monoclinic Fr2RbCo(CN)6(10-1) surface in P21/c, no. 14, from the bulk band edges; ML-r²SCAN; ionization potential: 7.62 eV
Al2GeTe in I-42d; ML-r2SCAN+rVV10; shear modulus: 32.6 GPa
Sb14O20(SeO4) in Cm, N on Sb's site; an ML model of the study of a defect (r2SCAN, against HSE06's band edges) (remark: further charges may be stable); defect's formation energy in mid-gap, under the growth that favours it: 3.44 eV
SrSn(PO4)2 in C2/m, Sr and Sn on each other's sites, charge: 0; ML-r²SCAN; energy to exchange two nearby atoms: 5.04 eV
monoclinic Ba3TiNb32O56 in Pm, no. 6; ML-r²SCAN; electronic permittivity: 10.2
NbIr contact to 4H-SiC (0001); ML-r2SCAN with HSE06 band edges (remark: this method failed a lab check); electron barrier: 1.14 eV
cubic InAl3As4 in P-43m, no. 215, native arsenic interstitial; ML-r2SCAN with HSE06 band edges (remark: further charges may be stable); transition level above valence band (0/-1): 1.22 eV
melt-quenched amorphous Mg0.75Sc0.16Y0.05Si0.04O1.145; ML-r²SCAN (remark: a learned potential made the glass); formation energy: -2.97 eV/atom
monoclinic Bi2Se3O10 (100)/cubic AlP (100) stack; ML-r2SCAN+rVV10 with HSE06 band edges; valence offset (film less substrate): -2.00 eV
cubic NaBr (100)/tetragonal AlInP2 (001) [zincblende (100)] stack; ML-r2SCAN+rVV10 with HSE06 band edges; valence offset (film less substrate): -2.40 eV
monoclinic PtHfS2 in P21/m, no. 11; ML-r²SCAN; formation energy: -1.24 eV/atom
NaMgGeSi2N5 in P21; ML-r²SCAN; static dielectric constant: 8.8
cubic InP (111)B/cubic Ge (110) stack; ML-r2SCAN+rVV10 with HSE06 band edges; valence offset (film less substrate): -0.91 eV
double perovskite Sr2YSbO6, vacant oxygen site; ML-DD-RSH-CAM (remark: further charges may be stable); transition level above valence band (+1/0): 4.00 eV
Hg0.4375Cd0.5625S/AlP0.3125Sb0.6875 on InP(001); ML-HSE06 + SOC (remark: this method failed a lab check); electron barrier from the first layer into the second: 1.21 eV
a-SiO2/a-HfO2 interface with Lu–Y oxide interlayer (cation ratio 75:25); ML-r²SCAN (remark: a learned potential made the glass; this method failed a lab check; the HfO2 is largely crystalline); threshold shift: -0.270 V
Nb4N5 contact to ZnO (10-10); ML-r2SCAN with HSE06 band edges (remark: this method failed a lab check); electron barrier: -0.07 eV
cubic ZnCd2C4(100) surface in Fd-3m, no. 227; ML-r²SCAN; adsorption energy of H by r2SCAN: -0.24 eV
monoclinic Nd2Ge2O7 in C2/m, no. 12, neutral vacant oxygen site, O-rich regime; ML-r²SCAN; formation energy: 3.54 eV
amorphous La72As21Ti7 oxide; ML-r²SCAN (remark: a learned potential made the glass); formation energy: -3.22 eV/atom
In0.875Al0.125As0.0625P0.9375/In0.75Al0.25As0.3125P0.6875 on In0.25Al0.75As(001); ML-HSE06 + SOC (remark: this method failed a lab check); hole barrier from the first layer into the second: -0.07 eV
cubic CuMn2Se4 in Fd-3m, no. 227; ML-r²SCAN; bulk modulus: 72 GPa
orthorhombic RbErHgTe3 in Cmcm, no. 63; ML-r2SCAN and r2SCAN+rVV10; electronic permittivity: 7.10
Ia-3 AgSbF6(110) on Pnnm FeAs2(001); ML-r2SCAN+rVV10 with HSE06 band edges; valence offset (film less substrate): -1.83 eV
rhombohedral Tl2Hf(BO3)2 in R-3m, no. 166; ML-r2SCAN+rVV10; predicted band gap: 3.68 eV
monoclinic Sr6MnCo2O4F15 in P21/m, no. 11; ML-r2SCAN+U+rVV10; hole mass: 13.6 m_e
monoclinic Sc3Zn3Cr4Ni in C2, no. 5; ML-r²SCAN; plasma frequency: 1.73 eV
orthorhombic Pt35SnSe36 in Pmm2, no. 25; ML-HSEsol; predicted band gap: 0.53 eV
tetragonal Zn2PtO3(100) surface in P42/mmc, no. 131; ML-r²SCAN; ionization potential: 4.83 eV
orthorhombic Zn11Pt4Ag9 in Cmmm, no. 65; ML-r²SCAN; plasma frequency: 6.28 eV
tetragonal BeZn3Se4(102) surface in I-42m, no. 121; ML-r2SCAN+rVV10; ionization potential: 6.06 eV
Hf2Si on H-terminated diamond(111); ML-r²SCAN; interface energy: 1.13 J/m²